{"formula": "PbTiO3/Ba0.5Ca0.5SnO3 heterostructure, coherently strained to (001)-oriented SrTiO3", "xc": "an ML model of a dielectric-dependent hybrid+SOC", "remark": "this method failed a lab check", "hole barrier from the first layer into the second [eV]": 1.89}
{"formula": "C4H5EuN2O7S", "sg": "P2_1/c, no. 14", "xc": "ML-r²SCAN+U", "mean linear thermal expansion at 300 K [ppm/K]": 13.2}
{"formula": "face-centered cubic Au", "case": "Ag at infinite dilution", "xc": "ML-r²SCAN", "heat of solution from its element [eV]": -0.20}
{"formula": "AcFO", "sg": "Pc, no. 7", "case": "native Ac interstitial (Ac_i)", "xc": "ML-HSE", "remark": "further charges may be stable", "transition level above valence band (+1/0) [eV]": 4.85}